Properties predicted by machine learning (not calculations):

SnSrF₆ (#148) by ML-r2SCAN => electronic permittivity by r2SCAN 2.0
Be₂As₂O₇ (#12) by ML-PBE0 => electronic permittivity 3.0